Estimates for ideal, clean interfaces

a PaIr3(100) (Pm-3m)/RuO2(110) (P42/mnm) junction was studied in ML-predicted r2SCAN+rVV10, where its work of separation equals 3.5 J/m².
a Ni2Si(001) (Pnma)/Ta(110) (Im-3m) junction was studied in ML-predicted r2SCAN+rVV10, where its work of separation equals 4.6 J/m².
Within ML-predicted r2SCAN+rVV10, an InTe(100) (Fm-3m)/MgB2(10-11) (P6/mmm) junction is found to have a work of separation of 1.3 J/m².
P4/mbm Ta3B2(100) on C2/m AlNbO4(110) was studied in ML-predicted r2SCAN+rVV10 (remark: this method failed a lab check: work of separation), where its work of separation equals 2.4 J/m².
Within ML-predicted r2SCAN+rVV10, a TaTe4(100) (P4/mcc)/TiRu(100) (Pm-3m) junction is found to have a work of separation of 2.9 J/m².
a Fe(100) (Im-3m)/Sm2O2Te(103) (I4/mmm) junction was studied in ML-predicted r2SCAN+rVV10 (remark: this method failed a lab check: work of separation), where its work of separation equals 1.7 J/m².
a LaZn(110) (Pm-3m)/LuS(100) (Fm-3m) junction was studied in ML-predicted r2SCAN+rVV10, where its work of separation equals 1.3 J/m².
Within ML-predicted r2SCAN+rVV10, an Ac(111) (Fm-3m)/Na(100) (Im-3m) junction is found to have a work of separation of 0.7 J/m².
a NiTe2(0001) (P-3m1)/ZnSe(111)A (F-43m) junction was studied in ML-predicted r2SCAN+rVV10 (remark: this method failed a lab check: work of separation), where its work of separation equals 0.5 J/m².
Fm-3m Rh(100) on I4/mcm TiSb2(112) was studied in ML-predicted r2SCAN+rVV10, where its work of separation equals 3.7 J/m².
Within ML-predicted r2SCAN+rVV10, a RbSmO2(0001) (R-3m)/GaN(10-10) (P63mc) junction is found to have a work of separation of 0.5 J/m².
a SiO2(100) (I-42d)/Bi12GeO20(110) (I23) junction was studied in ML-predicted r2SCAN+rVV10, where its work of separation equals 1.7 J/m².
Within ML-predicted r2SCAN+rVV10, a Sc5Ge3(10-10) (P63/mcm)/NbIr(110) (P4/mmm) junction is found to have a work of separation of 4 J/m².
Within ML-predicted r2SCAN+rVV10, Hf(0001) on Mo2B(101) (remark: this method has passed no lab check, and failed one on pairs that react) is found to have a work of separation of 4.9 J/m².
Pd(001) on V2C(111) was studied in ML-predicted r2SCAN+rVV10 (remark: this method has passed no lab check, and failed one on pairs that react), where its work of separation equals 4.2 J/m².
a CoSi(100) (P213)/BaHCl(001) (P4/nmm) junction was studied in ML-predicted r2SCAN+rVV10 (remark: this method failed a lab check: work of separation), where its work of separation equals 0.8 J/m².